Estimates, from a fitted model

# ML-estimated highest zone-center phonon frequency [cm⁻¹]; ML-estimated thermal conductivity κ [W/(m K)]
BaHoO3: 576 5.3
Cs₂Na₂YCl₇: 286 0.65
Al6Zn3P2Pb3S20: 611 0.84
MoFeCsHO₅: 1721 1.39
TiBr0.95Cl0.05O: 622 3.29
Cu2SbHO5: 2299 3.73
ErFePO: 561 4.45
CoAlGd₂O₆: 728 3.97
Sn₃CrI₉: 184 0.464
cubic K₂Na₀.₉Ag₀.₁AlF₆ (Pa3̄): 620 2.14
CdH2: 1407 3.70
PtSc₅C₂Cl₁₀: 802 1.40
Ca3As: 208 2.07
cubic Rb₆ICl₈ (Fm3̄m): 204 0.77
NaRb₂SbCl₆: 279 0.50
Zn₀.₁₉Fe₂.₈₁O₄: 657 7.3
Sc₁.₇₁Ga₀.₂₉O₃: 715 7.0
In₀.₇₁₄Fe₀.₃₀₆Se: 243 1.47
cubic AlB₆ (Pm3̄m): 1220 106
K2Rb6Te3I2Cl18: 296 0.393
Mg₂As₁.₅₅V₀.₄₅O₇: 1020 3.17
BiSF: 348 1.26
Sm₄As₂S₁₁: 411 1.22
CeO: 271 15.5
AlNi2SbO6: 757 7.4
CaIr0.75Pt0.25O3: 687 3.65
B₃H₁₆In₄Se₄N₄: 2966 1.50
Fe₀.₅₂Ga₁.₄₈O₃: 744 7.9
H0.05Mg0.95Co0.05As2: 464 2.50
AuC₂N: 2495 4.44
CrTl₃Se₄: 311 0.377
CoPrS₃: 360 1.76